Learned estimates of DFT results for known or invented materials (not first-principles results).

When intermetallic YPt4Au8 (space group I4/mmm, #139) is calculated with ML-r2SCAN, the predicted VBM–CBM gap is 0.00 eV. We ran ML-HSE06 + SOC on the In0.0625Al0.875Ga0.0625Sb–AlSb heterointerface on a (110) InAs0.9375Sb0.0625 substrate (remark: this method failed a lab check) and found that its ΔEc (AlSb relative to In0.0625Al0.875Ga0.0625Sb) is 0.01 eV. When the (001) surface of Ta5Ni13Ge2 (space group I4/m) is calculated with an ML model of the study of adsorption in HSE06+D4 (starting from r²SCAN's structures), the F* adsorption energy ΔE_ads (hybrid DFT, HSE06+D4) is -1.67 eV. We ran ML-HSE06 on the (001) face of barium orthosilicate (Ba2SiO4) (space group P2_1/c, #14) (from the bulk band edges) and found that its VBM depth below vacuum is 4.80 eV. When Ti3GeN2 (space group P6_3/mmc, #194) is calculated with ML-r2SCAN, the B0 is 209 GPa. We ran ML-PBEsol on the intermetallic GaPd5 (10-12) surface (space group P6/mmm, #191) and found that its γ_surf is 1.59 J m-2. When the (011) surface of AuSiNS (space group Pna21) is calculated with ML-r2SCAN, the γ_surf is 0.73 J m-2. We ran ML-r²SCAN with HSE06 band edges on the Re2P–AlN(10-10) interface (remark: this method failed a lab check) and found that its ΦBn is 2.30 eV.